{"formula": "P42/mnm IrO2(100) on Cmc21 Ca3Ti2O7(100)", "xc": "ML-r2SCAN+rVV10 with HSE06 band edges", "remark": "this method failed a lab check", "electron barrier height [eV]": 1.28}
{"formula": "Ag4CdP12", "sg": "P21/c, No. 14", "case": "cadmium–silver anti-site defect pair, charge: 0", "xc": "ML-r2SCAN meta-GGA", "energy cost of swapping two nearby atoms [eV]": 0.34}
{"formula": "glassy Si35.1Sr3.1O39N22.9", "xc": "an ML model of a learned potential", "specific mass [g/cm^3]": 2.77}
{"formula": "Hf5Cu8Ga3", "sg": "P4/mmm", "xc": "ML-r2SCAN meta-GGA", "predicted E_gap [eV]": 0.00}